Estimates for ideal, clean interfaces

Q: What does ML-estimated r²SCAN+rVV10 give for the Zr-terminated Zr2SnC (0001)/Ag (001) interface (remark: this method has passed no lab check, and failed one on pairs that react)?
A: The separation work is 3.14 J m-2.

Task: estimate the ML-estimated r²SCAN+rVV10 result for P63/m AcCl3(10-10) on Fm-3m KF(100).
Answer: ideal work of separation (W_sep) 0.29 J m-2

Q: What does ML-estimated r²SCAN+rVV10 give for an orthorhombic CuSbS2 (001)/cubic SrO (100) stack?
A: The ideal work of separation (W_sep) is 0.67 J m-2.

Task: estimate the ML-estimated r²SCAN+rVV10 result for Pm-3m LuMg(110) on P4/mbm Hf3Ge2(110).
Answer: ideal work of separation (W_sep) 3.38 J m-2

Q: What does ML-estimated r²SCAN+rVV10 give for a cubic Dy2O3 (110)/rhombohedral ZnTiO3 (10-14) stack?
A: The ideal work of separation (W_sep) is 1.89 J m-2.

Q: What does ML-estimated r²SCAN+rVV10 give for a cubic SiC2N4 (110)/tetragonal MgF2 (110) stack?
A: The ideal work of separation (W_sep) is 0.57 J m-2.

Q: What does ML-estimated r²SCAN+rVV10 give for a hexagonal LiPd (0001)/cubic CoAl2O4 (100) stack (remark: this method failed a lab check: work of separation)?
A: The ideal work of separation (W_sep) is 2.88 J m-2.

Q: What does ML-estimated r²SCAN+rVV10 give for a tetragonal Ni2B (211)/hexagonal Ho (0001) stack?
A: The ideal work of separation (W_sep) is 4.07 J m-2.

Task: estimate the ML-estimated r²SCAN+rVV10 result for an orthorhombic ScAlN2 (010) [wurtzite (10-10)]/rhombohedral CuAlO2 (11-20) stack.
Answer: ideal work of separation (W_sep) 1.81 J m-2

Q: What does ML-estimated r²SCAN+rVV10 give for a C15 HfMo2 (111)/pyrite-type RuTe2 (100) stack (remark: this method failed a lab check: work of separation)?
A: The ideal work of separation (W_sep) is 2.88 J m-2.

Q: What does ML-estimated r²SCAN+rVV10 give for a cubic TiN (100)/rhombohedral RbLuSe2 (0001) stack (remark: this method failed a lab check: work of separation)?
A: The ideal work of separation (W_sep) is 0.23 J m-2.

Task: estimate the ML-estimated r²SCAN+rVV10 result for a hexagonal Pr (0001)/cubic Sc3InN (100) stack.
Answer: ideal work of separation (W_sep) 1.98 J m-2